Rough figures, taken from calculations and perturbed at random

approximate HSE predicts that the Cu_i–Hf_Si pair in alpha-quartz SiO2 has a binding energy (positive if they attract) (Hf_Si(0) + Cu_i(+2) → Hf_Si–Cu_i(+2)) of 0.53 eV.
approximate HSE gives V_N in sinoite (Si2N2O) (remark: v_N can rearrange into a lower defect; at or just beyond a band edge in HSE06) a transition level above valence band (-2/-3) of 6.65 eV.
approximate HSE predicts that the V_O–Ca_Al pair in α-Al2O3 (R-3c) has a binding energy (positive if they attract) (Ca_Al(-1) + v_O(+2) → Ca_Al–v_O(+1)) of 2.08 eV.
approximate HSE predicts that F on O's site next to interstitial H in HfZrO4 (Pc) (an ordered alloy) has a binding energy (positive if they attract) (Fermi level at the host's own trapped hole's level) of 0.14 eV.
approximate HSE gives C on As's site next to Si on Al's site in zinc-blende AlAs (F-43m) a binding energy (positive if they attract) (between neutral defects) of 2.42 eV.
approximate HSE predicts that the Si_Ga–Mg_Ga pair in zinc blende GaAs has a binding energy (positive if they attract) (Mg_Ga(-1) + Si_Ga(+1) → Mg_Ga–Si_Ga(0)) of 0.31 eV.
approximate HSE gives C_N in wurtzite AlN a transition level above valence band (0/-1) of 1.86 eV.
approximate HSE predicts that the O_i–C_i pair in 4H-SiC has a binding energy (positive if they attract) (C_i(+1) + O_i(0) → C_i–O_i(+1)) of 3.02 eV.
approximate r²SCAN predicts that V_Ti-mediated Mn_Ti diffusion in cubic TiN (Fm-3m) (rock-salt) has a migration barrier (in all three dimensions) of 3.47 eV.
approximate HSE gives the V_Ga–Ti_Ga pair in monoclinic Ga2O3 a transition level above valence band (+1/0) of 0.49 eV.
approximate HSE predicts that the Mg_Ga–Li_Ga pair in alpha-GaN (remark: the host may rearrange around Li_Ga–Mg_Ga(0)) has a transition level above valence band (0/-1) of 0.61 eV.
approximate HSE gives the Te_P–O_P pair in 3C-GaP a binding energy (positive if they attract) (O_P(+1) + Te_P(+1) → O_P–Te_P(+2)) of -0.36 eV.
approximate r²SCAN predicts that Ar_i migration in tetragonal SnO (P4/nmm) (tetragonal, net charge 0) (remark: The lowest form's or the saddle's largest moves, in the smaller cell and then in HSE06, add up to over 0.8 Å, so HSE06's value is less sure) has a migration barrier (within the (0 0 1) plane) of 0.08 eV.
approximate HSE predicts that the Si_La–N_O pair in hexagonal La2O3 (remark: N_O–Si_La(+5) may not be converged; N_O(+4) may not be converged) has a binding energy (positive if they attract) (N_O(+4) + Si_La(+1) → N_O–Si_La(+5)) of 0.51 eV.
approximate HSE predicts that the V_O–N_O pair in polar orthorhombic HfO2 (Pca2_1) (remark: a level of N_O–v_O may be missing) has a transition level below conduction band (+3/+1) of 4.22 eV.
approximate HSE predicts that the O_N–C_N pair in β-Si3N4 has a binding energy (positive if they attract) (C_N(+1) + O_N(+1) → C_N–O_N(+2)) of -0.44 eV.
approximate HSE gives As on Ge's site next to Ga on Ge's site in diamond-cubic Ge (Fd-3m) a binding energy (positive if they attract) (Fermi level at the valence band's top) of 0.66 eV.
approximate r²SCAN predicts that V_S-mediated Cl_S diffusion in cubic ZnS (F-43m) (zinc-blende, triply positive) (remark: The guest and the vacancy have formal charges of one sign, so they may repel, and be kept together only by the definition) has a migration barrier (in all three dimensions) of 1.75 eV.
approximate HSE gives the Ge_Zr–Ca_Zr pair in monoclinic ZrO2 (P2_1/c) (remark: the host may rearrange around Ca_Zr–Ge_Zr(0); the host may rearrange around Ca_Zr(0)) a binding energy (positive if they attract) (between neutral defects) of 1.52 eV.
approximate HSE gives Ca migration by the interstitial mechanism in LiTaO3 (R3c) (rhombohedral, charge +2) (remark: In r2SCAN the search met a form with two or more host atoms on other elements' sites, 3.2 eV under the path's top) a migration barrier (in all three dimensions) of 4.17 eV.
approximate HSE predicts that the H_i–Cl_Te pair in cubic ZnTe (F-43m) has a transition level above valence band (+2/0) of 0.22 eV.
approximate HSE predicts that interstitial vanadium diffusion in cubic InP (F-43m) (zinc-blende, doubly positive, unpaired electrons: 3) has a migration barrier (in all three dimensions) of 1 eV.
approximate r²SCAN gives W_i migration in tetragonal GeO2 (P4_2/mnm) (rutile, net charge +6) (remark: r2SCAN's barrier changed by -0.87 eV from the smaller supercell to the larger, so it may not be converged in the cell's size; In r2SCAN a form with the displaced host atom further from the guest, or the host further rearranged, lies up to 0.9 eV below the lowest compact form) a migration barrier (along [0 0 1]) of 1.98 eV.
approximate HSE predicts that Zn on Ga's site next to a vacancy of Ga in zinc-blende GaSb (F-43m) (remark: the host may rearrange around Zn_Ga–v_Ga(0)) has a binding energy (positive if they attract) (between neutral defects) of 0.16 eV.